# Machine-learning estimates for known or invented materials

Crystal & Symmetry & System & Functional & Remark & Result \\
\hline
PuWF4 & Cmmm & - & ML-r2SCAN+U & - & bulk elastic modulus 87 GPa \\
tetragonal cadmium diarsenide (110)/cubic calcium oxide (100) interface & - & - & ML-r2SCAN+rVV10 with HSE06 band edges & - & ΔE$_v$ (film relative to the substrate) 2.01 eV \\
KRu$_2$S$_2$ & I4/mmm & (001)-oriented surface & ML-DFT (r2SCAN) & - & surface energy 0.38 J m⁻² \\
Ia-3 Sc2O3(110) on R-3m BaGeF6(01-12) & - & - & ML-r2SCAN+rVV10 with HSE06 band edges & - & ΔE$_v$ (film relative to the substrate) 3.48 eV \\
cubic potassium iodide (100)/silicon carbide (110) [F$\bar{4}$3m] interface & - & - & ML-r2SCAN+rVV10 with HSE06 band edges & - & ΔE$_v$ (film relative to the substrate) -1.00 eV \\
tetragonal tantalum arsenide (001)/tetragonal zinc cyanamide (110) interface & - & - & ML-r2SCAN+rVV10 with HSE06 band edges & this method failed a lab check & n-SBH 2.34 eV \\
Ag$_3$PSe$_4$ & I$\bar{4}$2m & - & ML-hybrid DFT (HSE06) & - & optical permittivity ε$_{opt}$ 7.44 \\
Co3Ba on amorphous Al2O3 & - & - & ML-DFT (r2SCAN) & a learned potential made the glass; this method failed a lab check & effective metal work function 3.31 eV \\
Bi$_2$Se$_3$ (bismuth triselenide) & C2/m & C substituting for Bi (C$_{Bi}$) & ML-r2SCAN+rVV10 with HSE06 band edges & further charges may be stable & trap level E$_t$ − E$_v$ (-/0) 0.33 eV \\
Sr4ZrAs4 & P42/nmc & (110) surface & ML-BEEF-vdW, on RPBE's structures & - & BEEF-vdW oxygen adsorption energy E$_{ads}$ -0.22 eV \\
Sr$_7$Ca$_2$Zn$_3$Ag$_{21}$Pt$_{14}$ & Pmmn & - & ML-DFT (r2SCAN) & - & bare plasma frequency ω$_{pl}$ 3.57 eV \\
Ca(111) on Bi2O3(010) (bismite structure) & - & - & ML-r2SCAN+rVV10 & this method failed a lab check & work of interfacial separation per unit area 2.75 J m⁻² \\
GdFe$_3$CuBiO$_8$ & Pmn2$_1$ & - & ML-DFT (r2SCAN) & - & mean linear CTE at 300 K 8.7 10⁻⁶/K \\
magnesium(0001) on top of platinum silicide (011) & - & - & ML-r2SCAN+rVV10 & this method failed a lab check & work of interfacial separation per unit area 2.00 J m⁻² \\
monolayer α-In$_2$Se$_3$ (tetrahedral indium down) in contact with niobium diselenide & - & - & ML-r2SCAN+rVV10 & - & work of adhesion W$_{adh}$ for rigid separation 0.24 J m⁻² \\
SrYMgTaO6 & R-3 & - & ML-DFT (r2SCAN) & without LO-TO splitting & highest phonon wavenumber at q = 0 (without LO–TO splitting) 785 cm-1 \\